formula & space group & system & method & remark & result \\
\hline
Ag2 Ge1 S1 Te3 Zn1 & Cm & - & ML-HSEsol & - & predicted VBM–CBM gap 0.57 eV \\
NaZnGe3Te12As7 & Imma & Zn vacancy & ML-r²SCAN with HSE06 band edges & further charges may be stable & acceptor level (0/-) above E$_{v}$ 0.06 eV \\
C$_{10}$H$_{12}$Ag$_{2}$N$_{2}$O$_{6}$S$_{8}$ & P2$_{1}$/c & - & ML-r²SCAN+rVV10 & - & m$_{e}$* 3.9 m₀ \\
amorphous Sn36In35Ba29 oxide & - & - & ML-r²SCAN+rVV10 & a learned potential made the glass & formation energy per atom (E$_{form}$) -2.07 eV/atom \\
melt-quenched amorphous Al$_{30}$Ni$_{40}$P$_{10}$Si$_{20}$ & - & - & ML-r2SCAN & a learned potential made the glass & formation energy per atom (E$_{form}$) -0.42 eV/atom \\
yttrium fluoride (YF$_{3}$) & Cmcm & (112) surface & ML-r²SCAN+rVV10 & - & VBM depth below vacuum 9.27 eV \\
lanthanum chloride (LaCl$_{3}$) & P6$_{3}$/m & - & ML-r²SCAN and HSE06 & - & ε(0) 8.9 \\
Al1 Ge1 N1 Sr2 & P2$_{1}$/m & - & ML-r2SCAN & - & ε(0) 21.0 \\
Ru with Zr in solid solution (900 K) & - & - & ML-r2SCAN & - & grain boundary segregation free energy -0.60 eV \\
Sr-Mn-Fe-Pd compound SrMn$_{3}$Fe$_{5}$Pd & Cmmm & paired Mn-on-Sr and Sr-on-Mn antisites, charge: 0 & ML-r2SCAN & - & E$_{f}$ (close antisite pair) 2.36 eV \\
hexagonal TaS$_{2}$ (0001)/cubic AlSb (100) interface & - & - & ML-r²SCAN+rVV10 & this method failed a lab check & ideal work of separation 0.89 J/m2 \\
single-layer GaTe/Re (10-10) interface & - & - & ML-r²SCAN+rVV10 & - & unrelaxed work of separation W$_{sep}$ 1.98 J/m2 \\
scottyite (BaCu$_{2}$Si$_{2}$O$_{7}$) & - & - & ML-r²SCAN+U and HSE06 & - & high-frequency dielectric constant 3.13 \\
In0.0625Ga0.9375As/GaAs0.125P0.875 on AlAs0.0625P0.9375(110) & - & - & ML-HSE06 + SOC & this method failed a lab check & conduction band offset ΔE$_{c}$ (positive if lower in In$_{0.0625}$Ga$_{0.9375}$As) 0.29 eV \\
thallium cerium fluoride (TlCeF$_{5}$) & R3c & - & ML-r2SCAN & - & m$_{e}$* 48 m₀ \\
Co3Si4O10Cl2 & P-1 & at 300 K & ML-r²SCAN+U & - & isotopically pure κ$_{ph}$ 3.18 W/mK \\